Estimated by a model fitted to DFT

| compound | symmetry | case | method | remark | result |
|---|---|---|---|---|---|
| 4H-carborundum | - | pair made of a N interstitial defect and O on the Si site | ML-predicted HSE06 | - | binding energy (positive if they attract) (Fermi level at the valence band's top) 1.22 eV |
| baddeleyite-type hafnium dioxide | - | pair made of a Li interstitial defect and a F interstitial defect | ML-estimated HSE06 | shallow levels aren't counted | transition level above valence band (+1/0) 1.04 eV |
| alpha-aluminium oxide | #167 | pair made of a Cu interstitial defect and Zr on the Al site | ML-predicted HSE06 | shallow levels aren't counted | transition level below conduction band (-1/-2) 0.36 eV |